# Properties predicted by machine learning for materials that may not exist

silver molybdenum oxide (Ag2Mo2O7) (space group P-1), point defect F_O; ML-r2SCAN with HSE06 band edges (remark: further charges may be stable); ε(0/+) − E_v 2.22 eV
Th4SiBi3 (space group P2/c), (010) surface; ML-r2SCAN+rVV10; E_vac − E_F 3.63 eV